At the ML-r2SCAN level, IrNi2Fe2 in P6_3/mmc, no. 194 shows a highest plasma frequency of 4.43 eV.